orthorhombic AlNb₁₀Ti₁₄ (Pcca, no. 54) was studied in ML-r²SCAN, where its compression modulus equals 132 GPa.

Within ML-r²SCAN+rVV10, orthorhombic OsWHf (Cmcm, no. 63) is found to have a compression modulus of 267 GPa.

Within ML-r²SCAN+rVV10, Nb6VTe16Mo (Fm-3m) is found to have a compression modulus of 41.8 GPa.

Ca2EuMg3Ni3H15 (I4/mmm) was studied in ML-GGA-PBEsol, where its compression modulus equals 73 GPa.